However they are worded, all statements below give machine-learned estimates of the named method's results, not calculations or measurements. Some random noise has been added.

Turning to PdGe (MnP type) on Si(111) with an interstitial Zr atom at the interface (remark: an idealized interface), the estimated r²SCAN segregation energy (best interface site versus semiconductor bulk, negative values favour pile-up) amounts to -1.7 eV.
The estimated r²SCAN functional places the bulk-to-interface transfer energy (dopant energy at the best interface site minus that in the semiconductor) for a single Pt interstitial at the interface of Ge(110) with an overlayer of WSi2 (MoSi2 type) (remark: an idealized interface) at about -3.3 eV.
Next is the Bi_Si substitutional defect at the interface that Si(100) forms with Ni3Sn4 (remark: an idealized interface), where estimated r²SCAN puts the interface segregation energy at -0.7 eV.
The best-site segregation energy (interface minus semiconductor interior) that estimated r²SCAN assigns to an interstitial Cu atom sitting between the TaV2 film and the Si(110) surface (remark: an idealized interface) is -2.4 eV.
Next is one S atom in an interstitial position at the junction of YTe and Si(111) (remark: an idealized interface), where estimated r²SCAN puts the interface segregation energy (lowest-energy interface site minus semiconductor bulk site) at -5.1 eV.
For reference, the estimated r²SCAN segregation energy for an interface between Ca and Si(100) containing the Al interstitial (remark: an idealized interface) is -3.0 eV.
We consider an interface between BeCu (relaxed from COD 9008807) and SiGe(100) containing substitutional Mg (remark: an idealized interface), for which the estimated r²SCAN interfacial segregation energy is -1.42 eV.
Next is Co at an interstitial site where Ta5Sb4 meets Ge(111) (remark: an idealized interface), where estimated r²SCAN puts the segregation energy (negative when the best interface site is more stable than a site inside the semiconductor) at -2.4 eV.
Applied to a single C atom replacing Si at the interface that Si(100) forms with YCu5 (remark: an idealized interface), estimated r²SCAN gives the bulk-to-interface transfer energy (dopant energy at the best interface site minus that in the semiconductor) as -0.8 eV.
